monoclinic As2TeO8 in C2/m, #12, (001) slab / ML-DFT (r2SCAN) / surface energy 0.14 J/m²
non-crystalline Ge–O–N (35.8 at.% Ge, 49.4 at.% O and 14.8 at.% N) / ML-hybrid DFT (HSE06) (remark: a learned potential made the glass) / estimated gap with tail states 3.50 eV
monoclinic GaNb5 in C2/m, #12 / ML-DFT (r2SCAN) / bulk modulus 171 GPa
monoclinic HgAg2S2 in P2_1/c, #14 / ML-DD-r2SCANH with spin-orbit coupling / estimated band gap 1.43 eV
orthorhombic Rh6CoV2 in Fmmm, #69 / ML-DFT (r2SCAN) / plasma frequency 4.30 eV
Ni2In/InGaAs2 (110) / ML-DFT (r2SCAN) / interface energy 0.34 J/m²
tetragonal Ag2La2O2TeS in P4/nmm, #129 / ML-hybrid DFT (HSE06) / electronic permittivity 6.58
triclinic C6H18Fe10O2 in P-1, #2, (11-1) slab / ML-r2SCAN+rVV10 / ionization potential 4.19 eV
orthorhombic BeNiW in Pnma, #62, neutral W vacancy, in the tungsten-rich limit / ML-DFT (r2SCAN) / defect formation energy 3.16 eV
trigonal MnSiSe3 in P-31m, #162, Se vacancy migration, ion charge: -2, path: the easiest / ML-HSE06 on a learned potential's paths / migration barrier 1.15 eV
Y4Au2GaGe4 in C2/m / ML-DFT (r2SCAN) / plasma frequency 2.60 eV
Li3SbO3 in I-43m / ML-DFT (r2SCAN) / static permittivity 7.5
non-crystalline Zr–Ta–Al–O (19.1 at.% Zr, 10.8 at.% Ta, 1.9 at.% Al and 68.2 at.% O) / ML-r2SCAN+rVV10 (remark: a learned potential made the glass) / formation energy -3.41 eV/atom
orthorhombic SbTeCl in Pnma, #62, (100) slab / ML-r2SCAN+rVV10 / ionization potential 5.75 eV
trigonal ordered Zn0.5Hg0.5SiSbS4 in P-3m1, #164 / ML-r2SCANh / energy of formation -0.51 eV per atom
orthorhombic Au2CaGeSe4 in I222, #23, (010) slab / ML-r2SCAN+rVV10 / ionization potential 5.97 eV
cubic NiCrPaRa2Cl2O14 in Fm-3m, #225 / ML-r2SCAN+U / mean electron mass 6.4 electron masses
MgZn2Se3 in Imm2, (031) surface / ML-DFT (r2SCAN) / surface energy 0.48 J/m²
hexagonal AuYSi in P6_3mc, #186 / ML-DFT (r2SCAN) / estimated band gap 0.00 eV
cubic AlLa4S3 in Pm-3m, #221, (310) slab / ML-DFT (PBEsol) / surface energy 0.84 J/m²
hexagonal Sr3CoC3N3 in P6_3/m, #176 / ML-DFT (r2SCAN) / energy of formation -0.70 eV per atom
CaCO3 in R-3c, at 300 K / ML-r2SCAN+U / isotopically pure lattice thermal conductivity 2.84 W/(m K)
monoclinic RhCaSr3 in C2/m, #12 / ML-DFT (r2SCAN) / energy of formation -0.17 eV per atom
K2Hg3S4 in Ibam, neutral S vacancy, S-rich / ML-r2SCAN+rVV10 / defect formation energy 1.29 eV